Predictions of a model fitted to DFT for possibly hypothetical materials:

- HKO4W (Pc), (010) surface: ML-r²SCAN+D4 ionization energy 6.76 eV
- YMgO(BO3) (Pnma), (010) surface: ML-DFT (r2SCAN) ionization energy 5.60 eV
- As3Ga5Te3 (Cm), (010) surface: ML-r²SCAN+rVV10 ionization energy 5.14 eV
- AgRb (Fm-3m), (221) surface: ML-r²SCAN+rVV10 ionization energy 3.14 eV
- F6NiSi (R-3m), (01-12) surface: ML-r²SCAN+rVV10 ionization energy 9.18 eV
- Bi2Te3 (R-3m), (0001) surface: ML-DFT (r2SCAN) ionization energy 5.58 eV
- GeP2Zn (Pna21), (010) surface: ML-DFT (r2SCAN) ionization energy 5.47 eV
- SrMg7O8 (P3m1), (01-11) surface: ML-DFT (r2SCAN) ionization energy 4.27 eV
- Cl2ISi (P21/c), (100) surface: ML-r²SCAN+D4 ionization energy 6.98 eV
- Bi3O6Y (Pbcn), (100) surface: ML-r²SCAN+rVV10 ionization energy 5.05 eV
- MgSiSr (Pnma), (001) surface: ML-DFT (r2SCAN) ionization energy 2.17 eV
- AgGaS4Zn2 (I-42m), (102) surface: ML-r²SCAN+rVV10 ionization energy 6.09 eV